Values estimated by a neural network (not simulated directly)

With ML-r2SCAN with HSE06 band edges, we obtain for the Ga_Se defect in tetragonal CuGaSe₂ (copper gallium diselenide) (#122) (in the growth regime where the defect forms most readily) (remark: further charges may be stable) a charge-state -1 formation energy (E_F at the VB maximum) of 3.43 eV.
Calculations on the Liᵢ defect in orthorhombic Zn₃BeO₄ (#31) (in the growth regime where the defect forms most readily) with ML-r2SCAN with HSE06 band edges (remark: further charges may be stable) yield a charge-state -1 formation energy (E_F at the VB maximum) of 6.32 eV.
With ML-r2SCAN with HSE06 band edges, we obtain for the Mg_Cu defect in monoclinic Cu₃In₂GaSe₆ (#5) (in the growth regime where the defect forms most readily) (remark: further charges may be stable) a charge-state -1 formation energy (E_F at the VB maximum) of 2.65 eV.
Calculations on the V_Se defect in monoclinic Ag₂CdGeSe₃S (#8) (in the growth regime where the defect forms most readily) with ML-r2SCAN+rVV10 with HSE06 band edges (remark: further charges may be stable) yield a charge-state -1 formation energy (E_F at the VB maximum) of 2.46 eV.
With ML-r2SCAN+rVV10 with HSE06 band edges, we obtain for the Hᵢ defect in triclinic In₃AsSe₆ (#2) (in the growth regime where the defect forms most readily) (remark: further charges may be stable) a charge-state -1 formation energy (E_F at the VB maximum) of 2.54 eV.
With ML-r2SCAN with HSE06 band edges, we obtain for the Ni_Sr defect in trigonal BaSr₂O₃ (#164) (in the growth regime where the defect forms most readily) (remark: further charges may be stable) a charge-state -1 formation energy (E_F at the VB maximum) of 4.95 eV.
With ML-r2SCAN+rVV10 with HSE06 band edges, we obtain for Al on Mg's site in MgCdTe2 (I-42d) (in the growth that favours it most) (remark: further charges may be stable) a charge-state -1 formation energy (E_F at the VB maximum) of 3.69 eV.
Calculations on F on S's site in HgS (P3221) (in the growth that favours it most) with ML-r2SCAN+rVV10 with HSE06 band edges (remark: further charges may be stable) yield a charge-state -1 formation energy (E_F at the VB maximum) of 2.53 eV.